Estimated by a model fitted to DFT

[estimated r2SCAN+rVV10] V(110) on BeAl2O4(101) (olivine structure) (remark: this method failed a lab check: a work of adhesion's change between two substrates): work of separation (WoS) = 2.18 J/m2
[estimated r2SCAN+rVV10] Pmmn Cu3Sn(100)/Pnma SnSe(100) junction (remark: this method failed a lab check: work of separation): work of interfacial separation = 0.67 J/m2
[estimated r2SCAN+rVV10] Fm-3m Ni(100) on C2/c Cu6Sn5(100): work of interfacial separation = 3.18 J/m2
[estimated r2SCAN+rVV10] Pm-3m ThTe(110)/P-43m Cu3NbSe4(110) junction (remark: this method failed a lab check: work of separation): work of interfacial separation = 1.21 J/m2
[estimated r2SCAN+rVV10] Pm-3m Fe4N(111) on Cmcm CaAg(010): work of interfacial separation = 2.18 J/m2
[estimated r2SCAN+rVV10] P6_3/mmc Ti2InN(0001)/Fm-3m SrF2(111) junction (remark: this method failed a lab check: work of separation): work of interfacial separation = 0.7 J/m2
[estimated r2SCAN+rVV10] P4/mmm NbIr(101)/R-3m Sb(0001) junction: work of interfacial separation = 1.78 J/m2
[estimated r2SCAN+rVV10] Pm-3m Pd3Sn(110)/P6_3/m Nb3Se4(10-10) junction: work of interfacial separation = 1.77 J/m2
[estimated r2SCAN+rVV10] P-6m2 WC(10-11)/R-3m Ca2PI(0001) junction (remark: this method failed a lab check: work of separation): work of interfacial separation = 0.44 J/m2
[estimated r2SCAN+rVV10] R-3m AgScO2(0001) on I41/amd ScPO4(110): work of interfacial separation = 0.57 J/m2
[estimated r2SCAN+rVV10] Pm-3m Sc3InN(100) on P4/nmm SnO(001) (remark: this method failed a lab check: work of separation): work of interfacial separation = 0.82 J/m2
[estimated r2SCAN+rVV10] TaN(11−20) (ε-TaN structure) covered by Cu(001) (remark: this method has passed no lab check, and failed one on pairs that react): work of separation (WoS) = 2.12 J/m2
[estimated r2SCAN+rVV10] F-43m ScNiSb(110) on P21/c As2Se3(010): work of interfacial separation = 1.21 J/m2
[estimated r2SCAN+rVV10] P2_1/m MoTe2(001)/P-1 Fe3Al2Si3(001) junction (remark: this method failed a lab check: work of separation): work of interfacial separation = 1.18 J/m2
[estimated r2SCAN+rVV10] Pmmn Cu3Sn(100) on Fm-3m CeO2(110) (remark: this method failed a lab check: work of separation): work of interfacial separation = 0.96 J/m2
[estimated r2SCAN+rVV10] Pm-3m HoHg(100)/P6_3/mmc Hf(10-11) junction: work of interfacial separation = 2.93 J/m2
[estimated r2SCAN+rVV10] Pmmn Cu3Sn(001) on P-3m1 MgBe2N2(10-11) (remark: this method failed a lab check: work of separation): work of interfacial separation = 0.77 J/m2
[estimated r2SCAN+rVV10] Fm-3m Al(100)/P6_3/mmc Cd(10-11) junction: work of interfacial separation = 1.52 J/m2
[estimated r2SCAN+rVV10] Fm-3m PtSn2(111)/P6_3/mmc ZrNi3(0001) junction: work of interfacial separation = 2.37 J/m2
[estimated r2SCAN+rVV10] I-42d SiO2(100) on Pnma Sr3GeO(100): work of interfacial separation = 2.65 J/m2
[estimated r2SCAN+rVV10] Im-3m Nb(110)/Fm-3m PtIn2(111) junction: work of interfacial separation = 2.53 J/m2
[estimated r2SCAN+rVV10] Fddd TiSi2(111) on I4/mcm V5Si3(100): work of interfacial separation = 4.34 J/m2
[estimated r2SCAN+rVV10] P6_3/mmc Os(10-10)/Amm2 BaTiO3(100) junction (remark: this method failed a lab check: work of separation): work of interfacial separation = 2.67 J/m2
[estimated r2SCAN+rVV10] MgB-terminated MgB2(10−14) (aluminium diboride structure) covered by Ce(001) (remark: this method has passed no lab check, and failed one on pairs that react): work of separation (WoS) = 2.95 J/m2